Surrogate-model predictions

With ML-r2SCAN+rVV10, we obtain for I4/mmm MoSi2(001) on F-43m AlSb(100) (remark: this method failed a lab check: work of separation) a work of separation of 1.86 J/m². With ML-r2SCAN+rVV10, we obtain for Fm-3m K₂Te(111) with a Fm-3m Co₂MnSi(111) overlayer (remark: this method failed a lab check: work of separation) a work of separation of 0.83 J/m².